Formula & Symmetry & Method & Work function [eV] \\
\hline
PrNi₅B₂(103) surface & No. 123 & ML-DFT (r2SCAN) & 3.84 \\